| Formula | Symmetry | Case | Functional | Migration barrier [eV] |
|---|---|---|---|---|
| Sr₄Nb₂Cr₂SiS₁₆ | I4̄2m | vacancy-mediated Sr self-diffusion, ion charge: 2, path: the easiest | ML-r2SCAN on a learned potential's paths | 1.17 |
| Bi₂SnO₄ | P4₁22 | vacancy-mediated Bi self-diffusion, ion charge: 2, path: the easiest | ML-r2SCAN on a learned potential's paths | 1.02 |